The following values are all machine-learning estimates of the named functional's results, rather than calculations or measurements. Some random noise has been added.

Evaluating the binding energy (neutral pair relative to its separate neutral parts, positive if bound) for a single N atom replacing Si as a nearest neighbour of interstitial Pt in SiGe (F-43m) with surrogate HSE06 gives about 0.97 eV.
With surrogate HSE06, the pair binding energy (neutral charge states, negative if unbound) for the Zr interstitial immediately neighbouring the Re_Ge substitutional defect in Ge is 2.29 eV.
The binding energy (neutral pair relative to its separate neutral parts, positive if bound) obtained with surrogate HSE06 for the nearest-neighbour configuration of Cl substituting for Si and a single Cl interstitial in silicon is 2.9 eV.
With the surrogate HSE06 functional, the total vacancy-dopant binding energy for the vacancy-centred In2NV cluster in silicon (remark: all defects neutral) works out to 5.7 eV.
For the capture energy (drop in energy on adding one neutral interstitial to the neutral cluster) for the vacancy-dopant cluster GaV in germanium after capturing an interstitial F atom, the surrogate HSE06 value is about 2.34 eV.
The surrogate HSE06 data give the binding energy for a single Cu atom replacing Ge as a nearest neighbour of the Ge vacancy in SiGe (remark: all defects neutral) as about 0.82 eV.
Property: pair binding energy (energy of the isolated neutral defects minus that of the neutral pair); system: a vacant Ge site adjacent to the La_Ge substitutional defect in SiGe (F-43m); surrogate HSE06 value: 3.20 eV.
Checked the surrogate HSE06 overall cluster binding energy (all species neutral, positive when more stable than the fully separated parts) for a vacancy with one In and two Se on neighbouring lattice sites in Ge and got 5.3 eV.
At the surrogate HSE06 level, the binding energy of the added interstitial for Si containing an extra Ru atom between lattice sites attached to the vacancy-dopant cluster B2V (remark: all defects neutral) is 3.7 eV.
In this work, the attachment energy (one extra neutral interstitial joining a neutral cluster, positive if bound) for silicon containing N at an interstitial site attached to a monovacancy with two B substituted in its first shell at the surrogate HSE06 level is about 3.59 eV.
In surrogate HSE06, the neutral-state binding energy associated with the O interstitial and Ni at a site normally held by Si side by side in Si is about 0.62 eV.
The defect-defect binding energy for a complex of an interstitial Hf atom and Zn on the Ge sublattice at nearest-neighbour separation in germanium (remark: all defects neutral), according to surrogate HSE06, is 1.54 eV.
If you need the neutral-state binding energy for one S atom in place of a host Ge atom immediately neighbouring an extra H atom between lattice sites in germanium, surrogate HSE06 gives 2.10 eV.
The total binding energy (fully separated minus clustered, neutral charge states throughout) obtained with surrogate HSE06 for a dopant-vacancy complex of composition AlMg2V in silicon is 5.0 eV.
